ML-PBEsol+U gives La2MgO4 (I4/mmm) a below-bandgap Fresnel reflectance of 0.14. ML-HSE predicts that H5 Te5 W3 (#14) has a predicted minimum vertical gap between the valence and conduction bands of 1.1 eV. ML-r²SCAN predicts that F13 Ga4 K1 (#82) has a specific isochoric heat capacity c$_v$ at T = 298 K of 0.66 J/(g K). ML-r²SCAN gives Ag1 Sc1 Se3 Sr1 (#12) a 13 component of the elastic stiffness tensor in Voigt notation of 40 GPa.